These calculated values have been blurred a little, so none is exact

Compound, Space group, System, Method, Remark, Result
wurtzite AlN, -, single Li atom replacing Al directly beside Mg at a site normally held by Al, approximate HSE06, -, "complex binding energy, Li_Al(0) + Mg_Al(-1) → Li_Al–Mg_Al(-1) 0.57 eV"
wurtzite GaN, -, Mg_Ga-P_N pair, approximate HSE06, Mg_Ga–P_N can rearrange into a lower defect, binding energy (positive if they attract) (Fermi level at the conduction band's bottom) -0.57 eV
HfZrO4, Pc, "Y at a site normally held by Hf next to a single Al atom replacing Zr, an ordered alloy", approximate HSE06, the host may rearrange around Al_Zr–Y_Hf(+1); the host may rearrange around Al_Zr(+1); the host may rearrange around Y_Hf(+1), binding energy when E_F lies at the host's own trapped hole's level 1.48 eV
InGaZnO4, P2/m, "N on O's site next to a vacancy of Zn, an ordered alloy", approximate HSE06, the host may rearrange around N_O–v_Zn(+1); N_O–v_Zn can rearrange into a lower defect; the host may rearrange around v_Zn(+1); a lower state of v_Zn(+1) may be missing, fixed-charge binding energy for N_O(0) + v_Zn(+1) → N_O–v_Zn(+1) 3.81 eV
α-quartz SiO2, -, C occupying one O site paired with Hf at a site normally held by Si at nearest-neighbour distance, approximate HSE06, C_O–Hf_Si(-1) has rearranged away from the named sites, pair binding energy (C_O(-1) + Hf_Si(0) → C_O–Hf_Si(-1)) 0.2 eV
zinc-blende InP, F-43m, complex of C on the P site and a V_In vacancy, approximate HSE06, C_P–v_In(+3) can rearrange into a lower defect; C_P–v_In can rearrange into a lower defect; v_In(0) can rearrange into a lower defect; the host may rearrange around v_In(0); v_In can rearrange into a lower defect, stabilization energy of the pair in C_P(-1) + v_In(0) + 4 h⁺ → C_P–v_In(+3) 2.75 eV
quartz-type GeO2, -, F_O-Hf_Ge complex, approximate HSE06, -, pair binding energy for a Fermi level at the host's own trapped hole's level 0.32 eV
monoclinic HfO2, P21/c, Y on the Hf sublattice as a nearest neighbour of the Ti-on-Hf substitution, approximate HSE06, -, fixed-charge binding energy (q = -1) 0.43 eV
monoclinic ZrO2, P21/c, Ca on Zr's site next to a vacancy of O, approximate HSE06, -, association energy for Ca_Zr(-2) + v_O(+2) → Ca_Zr–v_O(0) 1.6 eV
"hafnon, HfSiO4", -, nearest-neighbor pair of substitutional Ti on the Hf sublattice and P replacing a Si atom, approximate HSE06, -, binding energy of the neutral pair 3.13 eV
silicon, -, Sn on Si's site next to Te on Si's site, approximate HSE06, -, binding energy (positive if they attract) (Sn_Si(0) + Te_Si(+2) → Sn_Si–Te_Si(+2)) 0.12 eV
zinc-blende GaP, F-43m, Cd atom occupying a Ga site paired with Zn replacing a Ga atom, approximate HSE06, -, complex binding energy for total charge -1 -0.03 eV